Predictions of a model fitted to DFT for real and hypothetical materials (not simulated directly)

1. solid solution of arsenic in cobalt at a temperature of 450 K: ML-DFT (r2SCAN) grain boundary segregation free energy -0.6 eV
2. solid solution of potassium in gold at a temperature of 550 K: ML-DFT (r2SCAN) grain boundary segregation free energy -1.0 eV
3. Ga-doped hcp-Co at 650 K: ML-DFT (r2SCAN) grain boundary segregation free energy -0.2 eV
4. solid solution of nitrogen in iridium at a temperature of 500 K: ML-DFT (r2SCAN) grain boundary segregation free energy -1.2 eV
5. solid solution of hafnium in titanium at a temperature of 750 K: ML-DFT (r2SCAN) grain boundary segregation free energy -0.1 eV
6. Pb in Ag at 800 K: ML-DFT (r2SCAN) grain boundary segregation free energy -0.3 eV
7. solid solution of selenium in aluminum at a temperature of 550 K: ML-DFT (r2SCAN) grain boundary segregation free energy -0.9 eV
8. Li in Au at 600 K: ML-DFT (r2SCAN) grain boundary segregation free energy -0.1 eV
9. solid solution of indium in silver at a temperature of 650 K: ML-DFT (r2SCAN) grain boundary segregation free energy -0.1 eV
10. solid solution of hydrogen in copper at a temperature of 500 K: ML-DFT (r2SCAN) grain boundary segregation free energy -0.2 eV
11. Te in Ni at 400 K: ML-DFT (r2SCAN) grain boundary segregation free energy -1.0 eV
12. solid solution of indium in aluminum at a temperature of 850 K: ML-DFT (r2SCAN) grain boundary segregation free energy -0.5 eV
13. solid solution of bismuth in tungsten at a temperature of 800 K: ML-DFT (r2SCAN) grain boundary segregation free energy -2.3 eV
14. solid solution of antimony in palladium at a temperature of 650 K: ML-DFT (r2SCAN) grain boundary segregation free energy -0.4 eV
15. S in hcp Co at 650 K: ML-DFT (r2SCAN) grain boundary segregation free energy -0.9 eV
16. solid solution of zirconium in rhodium at a temperature of 900 K: ML-DFT (r2SCAN) grain boundary segregation free energy -0.5 eV